Q: What does ML-r2SCAN+U give for Mg₂O₈RaV₂ (R3̄)?
A: The valence band DOS mass is 9.6 m₀.

Q: What does ML-r2SCAN shifted to the HSE06 gap give for As₂NiO₁₀SrTe (P1̄)?
A: The direct optical absorption onset E_onset at 10 μm⁻¹ is 5.42 eV.

Task: estimate the ML-DFT (r2SCAN) result for Ba₄O₆Pd (R3̄c) (at T = 300 K).
Answer: median speed of heat-carrying phonons 2.27 km/s

Task: estimate the ML-DFT (r2SCAN) result for Ca₂Pt₃Zn (R3̄m).
Answer: lattice vibrational free energy at 1000 K -452 meV/atom

Task: estimate the ML-DFT (r2SCAN) result for O₆Sn₂Zr (Pnnm).
Answer: average volume per atom 12.5 Å3/atom

Q: What does ML-r2SCAN+U give for Ba₂O₈V₃ (C2/m)?
A: The Weiss temperature θW is 79 K.

Task: estimate the ML-DFT (r2SCAN) result for Ag₉Au₁₇Gd (Imm2).
Answer: average volume per atom 18.2 Å3/atom

Task: estimate the ML-r2SCAN shifted to the HSE06 gap result for Pb4Ga4SiS12 (P-421c).
Answer: ideal PCE at 0.5 μm absorber thickness (direct transitions only) 2.4 %